Estimates, from a fitted model

compound | ML-estimated polycrystalline bulk modulus [GPa]
NPd2W3 | 346
As₄Si₃ | 52
DyVS₄ | 60
Mn₃.₁Sn₀.₉ | 67
BaS₀.₁Se₀.₉ | 41.9
Mg3Ga2Ti3O12 [Ia-3d] | 156
tin tetrachloride | 8.1
ZrTa₂ | 143
Cd₂Ga₂O₅ | 151
Sr₂Y(MgO₂)₄ | 123
EuSc2MoI6O22 | 42.6
Au₃B | 149
GaSe₃ | 23.4
Ce₀.₂₅Pr₀.₇₅CoIn₅ | 75
Nd0.98Tm0.02 [P63/mmc] | 32.8
YNb₃S₉ | 64